ML estimates for materials that may not exist (not calculations).

ML-r²SCAN+rVV10 run on Sn9MoSe10S3 [Immm] finished: solar energy absorption of an opaque layer = 54 %
ML-r2SCAN run on Ca3La3Ga2Sn6 [P42/mmc] finished: solar energy absorption of an opaque layer = 46 %
ML-r2SCAN run on monoclinic InCu6Zn2 [No. 12] finished: solar energy absorption of an opaque layer = 21 %
ML-r²SCAN+rVV10 run on monoclinic Cu2SnTaTe5 [No. 15] finished: solar energy absorption of an opaque layer = 59 %
ML-r2SCAN run on tetragonal Y5AuAl4 [No. 123] finished: solar energy absorption of an opaque layer = 41 %
ML-r2SCAN run on Ni5V [Cmmm] finished: solar energy absorption of an opaque layer = 29 %
ML-r2SCAN run on monoclinic Pa3Ni6Pd2Rh [No. 12] finished: solar energy absorption of an opaque layer = 41 %
ML-r²SCAN+rVV10 run on rhombohedral Zr2PS2 [No. 166] finished: solar energy absorption of an opaque layer = 60 %
ML-r2SCAN run on tetragonal Sr6MgAg [No. 139] finished: solar energy absorption of an opaque layer = 33 %
ML-r2SCAN run on orthorhombic BeAs [No. 63] finished: solar energy absorption of an opaque layer = 51 %
ML-r2SCAN run on Ca2RhNb8 [P4/mmm] finished: solar energy absorption of an opaque layer = 37 %
ML-r2SCAN run on hexagonal Mn2Al4Co4PdPt [No. 191] finished: solar energy absorption of an opaque layer = 43 %
ML-r2SCAN run on ZrPtZn [I4mm] finished: solar energy absorption of an opaque layer = 47 %
ML-r2SCAN run on tetragonal Ba2PtPd3P4 [No. 115] finished: solar energy absorption of an opaque layer = 45 %
ML-r2SCAN run on Ho3Pt2AuAl3 [C2/m] finished: solar energy absorption of an opaque layer = 43 %
ML-r²SCAN+rVV10 run on Ba6As2NS [Fm-3m] finished: solar energy absorption of an opaque layer = 72 %